All results below come from a machine-learned surrogate that estimates what the named method would give; none is a calculation or measurement. Some random noise has been added.

Within the ML-predicted r2SCAN approximation, the interfacial work of separation for In(101) on rock salt-type HfC(001) with Al at a dose of 1.3e15 cm^-2 between them (remark: not checked against measurements) takes the value 1.0 J/m².
The predicted interface segregation energy (referenced to the dopant inside the semiconductor, negative if the best interface site attracts it) for Zn occupying one Si site at the buried interface of BaGe6-covered Si(110) (remark: an idealized interface), using ML-predicted r2SCAN, is -0.9 eV.
The predicted solute segregation energy (energy with the dopant at its preferred interface site less that with it in the semiconductor) for P occupying one Si site at the interface of SiGe(110) with an overlayer of La (fcc) (remark: an idealized interface), using ML-predicted r2SCAN, is -1.92 eV.
What does ML-predicted HSE06 give for the binding energy (drop in energy from two distant neutral defects to one neutral pair) of SiGe, ordered as zinc blende (the real alloy is random) containing one Co atom in an interstitial position and one Al atom in place of a host Si atom as nearest neighbours? about 1.3 eV.
The ML-predicted r2SCAN relaxed separation work for Rh(111) on PtCoO2(11-20) (delafossite structure) with 12.1 atoms of H per square nanometre trapped beneath the film (remark: not checked against measurements) is 1.2 J/m².
As for the Ir(111)/HfO2(101) (tetragonal zirconia structure) interface with B at a dose of 1.1e15 cm^-2 (remark: not checked against measurements), the relaxed work of adhesion with ML-predicted r2SCAN comes out at 2.3 J/m².
Estimated bulk-to-interface transfer energy (dopant energy at the best interface site minus that in the semiconductor) for the Nb3Ge/Ge(110) interface with an interstitial F atom (remark: an idealized interface) (ML-predicted r2SCAN): -0.7 eV.
In the ML-predicted HSE06 description of monolayer WSe2 with B at a site normally held by W sitting right next to the V_W defect, the pair binding energy (neutral charge states, negative if unbound) is about 1.01 eV.
